Q: What does ML-r²SCAN+rVV10 with HSE06 band edges give for the CdTe(110)/cubic BN(110) heterointerface?
A: The hole barrier from CdTe into BN is 2.05 eV.

Task: estimate the ML-r²SCAN+D4 result for the (001) surface of CuS (Pmmn).
Answer: work function 5.53 eV

Task: estimate the ML-r2SCAN result for SrTh2GeNb2O12 (C2/c, no. 15).
Answer: predicted band gap E_g 4.26 eV

Q: What does ML-r2SCAN give for Zr3Au2 (I4/mmm)?
A: The intraband plasma frequency is 3.84 eV.

Task: estimate the ML-r2SCAN result for MoZn2S4 (Fd-3m, no. 227) (remark: without LO-TO splitting).
Answer: ω_max(Γ) 393 cm⁻¹

Task: estimate the ML-r²SCAN+rVV10 with HSE06 band edges result for Pb on Bi's site in Bi2O2Se (C2/c) (in the growth that favours it most) (remark: further charges may be stable).
Answer: formation energy ΔE_f with the Fermi level at the center of the bandgap 0.50 eV

Q: What does ML-r²SCAN+rVV10 give for a (011)-oriented surface of SnSCNF (Pnma, no. 62) (from the bulk band edges)?
A: The ionisation energy is 5.77 eV.

Q: What does ML-r²SCAN+rVV10 with HSE06 band edges give for the RuP2(001)/tetragonal BaTiO3(110) heterointerface?
A: The hole barrier from RuP2 into BaTiO3 is 2.63 eV.

Task: estimate the ML-HSE06 result for MnCs2O2 (Ibam, no. 72).
Answer: ε_∞ 3.46

Q: What does an ML model of a learned potential give for non-crystalline 48.6MgO–40.9SiO2–10.5Sc2O3 (mol%)?
A: The mass density is 2.93 g/cm3.

Task: estimate the ML-r2SCAN result for MgSiTeO6 (P312, no. 149) (T = 300 K).
Answer: k_L (no isotope scattering) 15.7 W/m·K

Q: What does ML-r²SCAN+rVV10 give for ScPdSb(100) deposited on NiSb2(101) (remark: this method failed a lab check)?
A: The work of interfacial separation is 1.52 J/m².

Task: estimate the ML-r2SCAN result for a (100)-oriented surface of Ta4Sr3NaO12 (Im-3, no. 204).
Answer: γ_surf 1.28 J/m²

Task: estimate the ML-HSE06 result for Dy on the Be site in ZnBeSe2 (P-4m2, no. 115) (remark: further charges may be stable; 4f levels left out).
Answer: (0/+) defect level above the top of the valence band 2.93 eV

Q: What does ML-r²SCAN+rVV10 give for Tl(0001) on Y2Si2O7(111) (thortveitite structure) (remark: this method failed a lab check)?
A: The work of separation (WoS) is 0.45 J/m².

Q: What does ML-r2SCAN give for RuIr2Sr3O12 (P4/mmm, no. 123)?
A: The G-modulus is 52 GPa.

Q: What does ML-r2SCAN give for a dilute solid solution of silver in face-centered cubic Al?
A: The heat of solution ΔH_sol from the pure element is 0.21 eV.

Q: What does ML-r²SCAN+rVV10 give for Ba4Be4Se9O (I-42m)?
A: The predicted band gap E_g is 0.30 eV.

Q: What does ML-r2SCAN give for Pt21PdMo7Nb7Be (C2/c, no. 15)?
A: The G-modulus is 122 GPa.

Q: What does ML-r²SCAN+U+rVV10 and HSE06 give for Ti2Rb2Cl3F3 (P21, no. 4)?
A: The static dielectric constant is 6.48.

Task: estimate the ML-r²SCAN+rVV10 result for HfY2Se5 (Pnma, no. 62).
Answer: G-modulus 42.2 GPa

Task: estimate the ML-r²SCAN+rVV10 result for Pt(100) deposited on BaAu2O4(110) (remark: this method failed a lab check).
Answer: work of interfacial separation 2.41 J/m²

Task: estimate the ML-r²SCAN on a learned potential's paths result for O vacancy (V_O) diffusion in RuCdO4 (P2/c, no. 13) (ion charge: -2, path: the easiest).
Answer: migration barrier 0.70 eV

Task: estimate the ML-r²SCAN+rVV10 result for C6H8As2O6 (P-1, no. 2).
Answer: electron effective mass m* 3.2 mₑ